Surrogate-model predictions for known or invented materials (not calculations):

[ML-r²SCAN] O6 Sb2 W1 (space group Pmn21, #31): energy of cohesion = 5.16 eV atom⁻¹
[ML-r²SCAN] Al3 Fe1 Y2 (space group R-3m, #166): Re εr at 633 nm wavelength = -2.6